Machine-learning estimates, not calculations

Calculations on vacancy-mediated Fe_Al (V_Al partner) with charge +2 in Al2O3 in R-3c (corundum) with surrogate r2SCAN yield a migration barrier of 2.8 eV.